Estimates, from a fitted model

# ML-estimated work function [eV]; ML-estimated volume per atom V₀ [Å^3]; ML-estimated enthalpy of formation [eV per atom]; ML-estimated room-temperature thermal conductivity [W/(m K)]
TlBi0.62Sm0.38Te2: 4.63 34 -0.56 0.59
LiSi2O4: 4.96 11.2 -3.02 4.3
La₀.₇₅Ti₀.₂₅ (space group P6₃/mmc, No. 194): 3.10 32 -0.04 7.7
PrMo₃.₉W₂.₁O₁₂ (space group I4/m, No. 87): 4.22 11.8 -2.22 3.9
HfB₁₃: 5.04 7.7 -0.21 49
Pt₀.₀₅C₀.₉₅: 4.90 9.4 0.16 77
AsSe₂: 4.95 26 -0.11 1.7
Nb2GeTe4: 4.48 26 -0.55 1.4
Sb₄Ga₃Pt₃: 4.69 21 -0.53 8
RuS₁.₄₂O₀.₅: 5.00 13.9 -0.78 12
gallium monoxide: 5.05 14.7 -1.99 20
Pr0.3Ca0.7B6: 2.65 9.9 -0.43 27
NiEu: 2.87 23 -0.21 15